# Values estimated by a neural network for materials that may not exist (not calculations)

ML-r²SCAN predicts that GeHf₂O₆ [#62] has a predicted Eg of 4.50 eV.

ML-PBEsol with spin–orbit coupling predicts that ordered Hf₀.₂₅Zr₀.₇₅C [#221] has a room-temperature resistivity of 17.1 μΩ cm.

ML-r²SCAN+rVV10 gives a-(SiO₂)₀.₈₆₃(La₂O₃)₀.₀₅₃(BaO)₀.₀₈₄ (remark: a learned potential made the glass) a Young's modulus of 62 GPa.

ML-r²SCAN+rVV10 with HSE06 band edges predicts that the La₂O₂Se(011̄1)/cubic ZrO₂(111) interface has a VBO (film − the substrate) of 1.82 eV.